Surrogate-model predictions

{"formula": "orthorhombic Y4C5 (110)/trigonal HfSe2 (0001) interface", "xc": "ML-r²SCAN+rVV10", "remark": "this method failed a lab check: work of separation", "work of separation W_sep [J/m^2]": 1.1}
{"formula": "P6/mmm ScB2(10-11) on F-43m BN(110)", "xc": "ML-r²SCAN+rVV10", "remark": "this method failed a lab check: work of separation", "work of separation W_sep [J/m^2]": 1.6}